A machine-learned model estimated all of the following values to approximate the stated functional; they are not calculations or measurements. Some random noise has been added.

Applied to Ta2C(0001) (anti-CdI2 structure) covered first with 4.4 atoms/nm² of C and then with Cr(110) (remark: not checked against measurements), estimated r2SCAN gives the relaxed adhesion energy (work per area to split the interface, minimized over which surface keeps the impurity) as 6.02 J/m2.
The estimated r2SCAN+rVV10 result for the interfacial work of separation (both surfaces relaxed, impurity retained by the one that binds it more strongly) of the interface between Rh(111) and monoclinic tungsten trioxide-type WO3(010) containing S impurities at 1.1e15 cm⁻² (remark: this method failed a lab check: a work of adhesion's change between two substrates) is 0.6 J/m².
The estimated r2SCAN+rVV10 functional places the relaxed separation work for a layer of Pd(001) on a substrate of fluorite-type PbF2(111) with Si at 0.75 monolayer coverage sandwiched between them (remark: this method failed a lab check: a work of adhesion's change between two substrates) at 1.2 J/m2.
Our estimated r2SCAN+rVV10 estimate of the relaxed work of separation (impurity left on the energetically preferred surface) for baddeleyite-type HfO2(-111) covered first with a sheet density of 6.9e14 Zr atoms per cm² and then with Cu(001) (remark: this method failed a lab check: a work of adhesion's change between two substrates) is 2.41 J/m².
For reference, the estimated r2SCAN+rVV10 relaxed work of adhesion for Ba(110) on MoC(10-10) (tungsten carbide structure) with an amount of S equivalent to 1.83 ML between them (remark: this method has passed no lab check, and failed one on pairs that react) is 0.5 J/m².
For Ag(111)/B-ended HfB2(0001) (aluminium diboride structure) with 6.7 atoms/nm² of C between film and substrate (remark: not checked against measurements), the estimated r2SCAN separation energy per unit area (after relaxation, impurity kept on the side that minimizes the energy) is 1.17 J/m2.
Note that the estimated r2SCAN impurity-modified work of separation for the Nb(110)-on-baddeleyite-type HfO2(-111) interface carrying an amount of N equivalent to 1/4 ML (remark: not checked against measurements) is 1.6 J/m2.
Using estimated r2SCAN, we find that the relaxed work of separation for the Pd(001)-on-C-ended WC(0001) (tungsten carbide structure) interface carrying 9.1 B atoms per square nanometre (remark: not checked against measurements) is about 2.4 J/m².
The estimated r2SCAN+rVV10 result for the work of separation of the Pd(001)/polar orthorhombic hafnia-type ZrO2(110) interface with Si at an areal density of 9.0 nm^-2 (remark: this method failed a lab check: a work of adhesion's change between two substrates) is about 2.01 J/m².
The relaxed separation work (lower of the values for leaving the impurity on the film or on the substrate) obtained with estimated r2SCAN+rVV10 for the V(110)/rock salt-type NaF(001) interface with 9.6 atoms/nm² of S (remark: this method failed a lab check: a work of adhesion's change between two substrates) is 0.5 J/m².
Within the estimated r2SCAN approximation, the work of separation after relaxation for the Fe(110)-on-rutile-type ZnF2(110) interface carrying 8.5 atoms/nm² of O (remark: not checked against measurements) takes the value 0.5 J/m2.
